Estimates for ideal, clean interfaces

Calculations on Pd(111) deposited on TaIr<sub>3</sub>(111) with ML-predicted r2SCAN+rVV10 yield a work per unit area to separate the interface into two free surfaces of 5.02 J/m^2.
Calculations on LaPb<sub>3</sub>(110) deposited on α-W(100) with ML-predicted r2SCAN+rVV10 yield a work per unit area to separate the interface into two free surfaces of 2.81 J/m^2.
Calculations on P42/mnm IrO2(110) on Fm-3m ZrO2(111) with ML-predicted r2SCAN+rVV10 (remark: this method failed a lab check: work of separation) yield a work per unit area to separate the interface into two free surfaces of 1.85 J/m^2.
With ML-predicted r2SCAN+rVV10, we obtain for Fm-3m LaSe(100) on Pbca ZnAs(010) (remark: this method failed a lab check: work of separation) a work per unit area to separate the interface into two free surfaces of 1.26 J/m^2.
Calculations on Fm-3m TiN(100) on Cmce Ba5Sb4(100) with ML-predicted r2SCAN+rVV10 (remark: this method failed a lab check: work of separation) yield a work per unit area to separate the interface into two free surfaces of 0.79 J/m^2.
With ML-predicted r2SCAN+rVV10, we obtain for PrPt<sub>2</sub>(110) deposited on MoP(0001) a work per unit area to separate the interface into two free surfaces of 3.76 J/m^2.
Calculations on Pnma BaCu2S2(100) on Pnma YF3(010) with ML-predicted r2SCAN+rVV10 yield a work per unit area to separate the interface into two free surfaces of 0.86 J/m^2.
Calculations on P6322 Ni3N(0001) on F-43m AlAs(111)A with ML-predicted r2SCAN+rVV10 (remark: this method failed a lab check: work of separation) yield a work per unit area to separate the interface into two free surfaces of 2.6 J/m^2.
With ML-predicted r2SCAN+rVV10, we obtain for Ag<sub>2</sub>F(01-11) deposited on CuCl(110) (remark: this method failed a lab check: work of separation) a work per unit area to separate the interface into two free surfaces of 0.66 J/m^2.
With ML-predicted r2SCAN+rVV10, we obtain for BaAl<sub>2</sub>O<sub>4</sub>(0001) deposited on SrSe(100) a work per unit area to separate the interface into two free surfaces of 1.26 J/m^2.
Calculations on Pm-3m YbHg(110) on P-31m CaSb2O6(10-11) with ML-predicted r2SCAN+rVV10 (remark: this method failed a lab check: work of separation) yield a work per unit area to separate the interface into two free surfaces of 3.09 J/m^2.
With ML-predicted r2SCAN+rVV10, we obtain for Hf<sub>5</sub>Al<sub>3</sub>N(10-10) deposited on Pt(100) a work per unit area to separate the interface into two free surfaces of 6.18 J/m^2.
Calculations on Fe<sub>4</sub>N(111) deposited on Te<sub>2</sub>O<sub>5</sub>(10-1) with ML-predicted r2SCAN+rVV10 (remark: this method failed a lab check: work of separation) yield a work per unit area to separate the interface into two free surfaces of 4.04 J/m^2.
With ML-predicted r2SCAN+rVV10, we obtain for Ti<sub>5</sub>Se<sub>4</sub>(100) deposited on Si<sub>2</sub>N<sub>2</sub>O(110) (remark: this method failed a lab check: work of separation) a work per unit area to separate the interface into two free surfaces of 0.85 J/m^2.
Calculations on Cr(100) deposited on Dy(10-10) with ML-predicted r2SCAN+rVV10 yield a work per unit area to separate the interface into two free surfaces of 2.59 J/m^2.
Calculations on Pm-3m LuMg(100) on Fddd TiGe2(010) with ML-predicted r2SCAN+rVV10 yield a work per unit area to separate the interface into two free surfaces of 2.87 J/m^2.